Estimates for ideal, clean interfaces

Task: estimate the ML-estimated r2SCAN+rVV10 result for a film of cubic LaSn$_{3}$(111) on hexagonal Zr(10-11).
Answer: work of separation 2.77 J/m²

Q: What does ML-estimated r2SCAN+rVV10 give for a film of orthorhombic ZrSi$_{2}$(021) on cubic Au(100)?
A: The work of separation is 2.69 J/m².

Q: What does ML-estimated r2SCAN+rVV10 give for a film of orthorhombic TaNi$_{3}$(010) on SiC(100) (F-43m) (remark: this method failed a lab check: work of separation)?
A: The work of separation is 6.99 J/m².

Q: What does ML-estimated r2SCAN+rVV10 give for P4132 Ta3Al2C(100) on Fm-3m NaH(100) (remark: this method failed a lab check: work of separation)?
A: The work of separation is 1.33 J/m².

Q: What does ML-estimated r2SCAN+rVV10 give for a film of cubic Al(111) on orthorhombic SrCaSn(001) (remark: this method failed a lab check: work of separation)?
A: The work of separation is 1.13 J/m².

Task: estimate the ML-estimated r2SCAN+rVV10 result for I4/mcm Ta5Ge3(101) on Fm-3m VH2(111).
Answer: work of separation 2.95 J/m²

Q: What does ML-estimated r2SCAN+rVV10 give for a film of cubic ScAs(100) on W(110) (Im-3m)?
A: The work of separation is 2.78 J/m².

Task: estimate the ML-estimated r2SCAN+rVV10 result for a film of cubic K$_{2}$SnCl$_{6}$(110) on rhombohedral InSe(0001).
Answer: work of separation 0.14 J/m²

Task: estimate the ML-estimated r2SCAN+rVV10 result for Cmcm CaAg(001) on R-3m RbLaO2(10-14) (remark: this method failed a lab check: work of separation).
Answer: work of separation 0.66 J/m²

Task: estimate the ML-estimated r2SCAN+rVV10 result for a film of cubic Cu(111) on cubic LaPt$_{2}$(100).
Answer: work of separation 2.82 J/m²

Q: What does ML-estimated r2SCAN+rVV10 give for a film of hexagonal Sm(0001) on cubic PrCd(110)?
A: The work of separation is 2.01 J/m².

Task: estimate the ML-estimated r2SCAN+rVV10 result for a film of rhombohedral YOF(0001) on cubic Li$_{3}$Sb(100).
Answer: work of separation 0.54 J/m²

Task: estimate the ML-estimated r2SCAN+rVV10 result for a film of orthorhombic NiSi(011) on cubic Fe(110).
Answer: work of separation 3.9 J/m²

Task: estimate the ML-estimated r2SCAN+rVV10 result for a film of orthorhombic LaOS(201) on monoclinic SrBiO$_{3}$(10-1).
Answer: work of separation 1.15 J/m²

Q: What does ML-estimated r2SCAN+rVV10 give for a Sc(0001) coating on C-terminated Ti$_{3}$AlC(001) (remark: this method has passed no lab check, and failed one on pairs that react)?
A: The work of separation is 3.26 J/m².

Task: estimate the ML-estimated r2SCAN+rVV10 result for a film of tetragonal TaP(001) on tetragonal YPO$_{4}$(110) (remark: this method failed a lab check: work of separation).
Answer: work of separation 1.61 J/m²

Task: estimate the ML-estimated r2SCAN+rVV10 result for I4/mmm ZrH2(101) on Pm-3m Ti3InN(100).
Answer: work of separation 2.83 J/m²

Task: estimate the ML-estimated r2SCAN+rVV10 result for Pm-3m NbO(100) on I4/mmm Ba4Sb2O(001) (remark: this method failed a lab check: work of separation).
Answer: work of separation 0.94 J/m²

Task: estimate the ML-estimated r2SCAN+rVV10 result for a Na(110) coating on Mo$_{2}$N(100) (remark: this method has passed no lab check, and failed one on pairs that react).
Answer: work of separation 1.15 J/m²

Q: What does ML-estimated r2SCAN+rVV10 give for a film of tetragonal TiAl$_{3}$(001) on cubic Nb$_{3}$Te(111)?
A: The work of separation is 3.33 J/m².

Q: What does ML-estimated r2SCAN+rVV10 give for a film of cubic TiRu(110) on cubic Na(110)?
A: The work of separation is 1.45 J/m².

Q: What does ML-estimated r2SCAN+rVV10 give for a film of monoclinic TaSe$_{3}$(10-1) on cubic LaBi(100)?
A: The work of separation is 0.55 J/m².

Q: What does ML-estimated r2SCAN+rVV10 give for a film of rhombohedral Bi(01-12) on cubic Li$_{2}$Te(110) (remark: this method failed a lab check: work of separation)?
A: The work of separation is 0.3 J/m².

Task: estimate the ML-estimated r2SCAN+rVV10 result for a film of cubic YAg(100) on cubic Li$_{2}$S(111) (remark: this method failed a lab check: work of separation).
Answer: work of separation 0.81 J/m²

Task: estimate the ML-estimated r2SCAN+rVV10 result for Pnma LaScO3(100) on Pm-3m PbTiO3(100).
Answer: work of separation 1.58 J/m²

Q: What does ML-estimated r2SCAN+rVV10 give for a film of cubic LaSn$_{3}$(111) on trigonal ZrTe$_{2}$(0001)?
A: The work of separation is 0.65 J/m².

Task: estimate the ML-estimated r2SCAN+rVV10 result for a film of tetragonal MnPt(101) on cubic Ca(100).
Answer: work of separation 2.29 J/m²

Q: What does ML-estimated r2SCAN+rVV10 give for I-42d CuPN2(101) on P42/mnm MgH2(100)?
A: The work of separation is 1.82 J/m².

Q: What does ML-estimated r2SCAN+rVV10 give for Pca21 ZrO2(100) on Pca21 HfO2(100)?
A: The work of separation is 3.39 J/m².

Q: What does ML-estimated r2SCAN+rVV10 give for Aem2 Ta3S2(010) on P3121 GeO2(10-10) (remark: this method failed a lab check: work of separation)?
A: The work of separation is 0.83 J/m².

Task: estimate the ML-estimated r2SCAN+rVV10 result for a film of orthorhombic PtF$_{4}$(100) on trigonal HfS$_{2}$(0001).
Answer: work of separation 0.23 J/m²

Q: What does ML-estimated r2SCAN+rVV10 give for P63/mmc WS2(0001) on Cmcm AgCuS(001)?
A: The work of separation is 0.38 J/m².